# Estimates from a network trained on simulations for known or invented materials (not calculations)

Task: estimate the ML-r2SCAN+rVV10 with HSE06 band edges result for Pm-3m NiAl (110) deposited on 4H SiC (11-20), coincidence cell 2 (remark: this method failed a lab check).
Answer: electron barrier 1.6 eV

Task: estimate the ML model of a dielectric-dependent hybrid with spin–orbit coupling result for NaSbO3/NaTa0.5Sb0.5O3 on LaAl0.5Ga0.5O3(001) (remark: this method failed a lab check).
Answer: hole barrier from the first layer into the second -0.1 eV

Q: What does ML-r2SCAN+U give for the (0001) surface of Fe2O3 (space group R-3)?
A: The surface energy is 1.0 J/m².

Task: estimate the ML-r2SCAN+rVV10 with HSE06 band edges result for the P21/m ZrSe3 (001)/R-3c Al2O3 (11-23) interface, coincidence cell 2.
Answer: valence offset (film less substrate) 1.1 eV